Estimates, from a fitted model

# ML-estimated a lattice parameter [Å]; ML-estimated bulk modulus [GPa]; ML-estimated atomic volume [Å³]; ML-estimated highest optical phonon frequency [cm⁻¹]
trigonal NaCa$_3$Ti$_{0.2}$Si$_{1.8}$O$_7$F$_3$ (P3$_2$, trigonal) | 10.0 90 12.8 1031
tetragonal C4 Cs1 O4 Tl1 (I4$_1$/a, tetragonal) | 9.8 26 16.8 1907
V4FeO8 (P63/mmc) | 5.98 170 10.5 751
hexagonal Nd1 Pt2 Zn3 (P6/mmm, hexagonal) | 5.37 120 17.7 222
hexagonal Li1 Se1 (P6$_3$/mmc, hexagonal) | 4.11 28 19.6 362
trigonal Au2 F2 Ge1 O3 (P31m, trigonal) | 5.97 69 13.8 813
cubic Fe$_{0.99}$Zn$_{0.01}$Ni (Fm$\bar{3}$m, cubic) | 3.15 170 11.5 271
tetragonal Cu$_{0.766}$Ag$_{0.2519}$Li$_{0.0051}$In$_{1.008}$Te$_{1.969}$ (I$\bar{4}$2d, tetragonal) | 6.28 41 30 210
cubic Ga1 Ge1 Mn1 Sb1 (F$\bar{4}$3m, cubic) | 5.42 55 20 227
trigonal Au1 Na1 Sn2 (P$\bar{3}$m1, trigonal) | 5.74 44 25 181
YbSi2 (P63/mmc) | 3.98 80 18.5 402
NaSmAlF6 (P6322) | 6.3 56 13.9 570
rhombohedral Co1 O12 Sm2 Sr2 Te2 (R$\bar{3}$m, rhombohedral) | 5.63 130 13.1 741
trigonal SiS$_{1.5}$Se$_{0.5}$ (P$\bar{3}$m1, trigonal) | 5.78 14 26 599
cubic Cu1 Ni6 Re1 (Pm$\bar{3}$m, cubic) | 3.60 210 11.5 294
HfGa4C4 (P-3m1) | 3.47 160 12.5 797
tetragonal As1 Ru5 Sb1 (P4/mmm, tetragonal) | 5.97 220 15.0 295
tetragonal Ru2 S1 Si2 (I4/mmm, tetragonal) | 4.83 170 14.4 500
SnSbTe (F-43m) | 5.38 38 31 92.4
cubic Al4 Mn3 O12 Tb1 (Im$\bar{3}$, cubic) | 7.7 230 9.3 767
tetragonal Ti$_2$Cu$_{0.11}$Fe$_{0.89}$ (I4/mcm, tetragonal) | 6.22 140 14.8 319
hexagonal Zr$_2$Al$_{0.55}$Sb$_{0.45}$C (P6$_3$/mmc, hexagonal) | 3.37 140 17.2 557
GdSi2S2 (I4/mmm) | 4.34 78 20 465
Sr2MgNbO6 (Fm-3m) | 6.6 140 12.6 817
hexagonal Cr1 Os7 (P$\bar{6}$m2, hexagonal) | 3.51 380 13.8 237
trigonal Cs3 Lu1 O8 V2 (P$\bar{3}$m1, trigonal) | 6.01 45 18.9 927
rhombohedral Co1 Ga7 I12 (R$\bar{3}$, rhombohedral) | 11.0 16 36 277
trigonal V$_{1.13}$Se$_{0.8}$Te$_{1.2}$ (P$\bar{3}$m1, trigonal) | 3.54 40 22 287
cubic Na$_3$Li$_{2.7}$Fe$_2$H$_{0.3}$F$_{12}$ (Ia$\bar{3}$d, cubic) | 9.9 47 11.9 768
tetragonal Y$_{0.588}$Lu$_{0.392}$Bi$_{0.02}$P$_{0.75}$V$_{0.25}$O$_4$ (I4$_1$/amd, tetragonal) | 7.4 140 12.3 1101
tetragonal Ge1 Nd1 W1 (I4$_1$md, tetragonal) | 5.46 110 21 260
rhombohedral Mg1 Ni1 O2 (R$\bar{3}$m, rhombohedral) | 3.57 170 9.2 517